formula; symmetry; functional; remark; result
interface of Al0.9375Ga0.0625As with Hg0.25Cd0.1875Mg0.5625S0.75Te0.25 on GaAs(001); -; ML-HSE06 + SOC; this method failed a lab check; Ev(Al0.9375Ga0.0625As) - Ev(Hg0.25Cd0.1875Mg0.5625S0.75Te0.25) 0.34 eV
tungsten(111)/1L-MoS2 junction; -; ML-r2SCAN+rVV10; -; unrelaxed work of separation W_sep 2.20 J/m²
BaCaH9O3F7; P-1, triclinic; ML-r²SCAN; -; direction-averaged phonon thermal conductivity of the isotopically pure crystal at 300 K from the Boltzmann transport equation with r2SCAN 1.36 W/(m K)
interface of sodium antimonate with strontium zirconate on NdGaO3(001); -; an ML model of a dielectric-dependent hybrid + SOC; this method failed a lab check; Ec(SrZrO3) - Ec(NaSbO3) 2.88 eV